Properties predicted by machine learning (not simulated directly).

Calculations on crystalline Ni3Ru on amorphous HfO2 with ML-r2SCAN meta-GGA (remark: a learned potential made the glass) yield an unrelaxed W_ad of 1.6 J/m2.

Calculations on the β-Al0.25In0.5Ga1.25O3/β-Ga1.75Al0.25O3 heterojunction, (001) orientation, at the in-plane lattice constant of β-Ga2O3 with an ML model of a dielectric-dependent hybrid with spin–orbit coupling (remark: this method failed a lab check) yield a ΔE_c (β-Al0.25Ga1.75O3 relative to β-Al0.25In0.5Ga1.25O3) of 0.4 eV.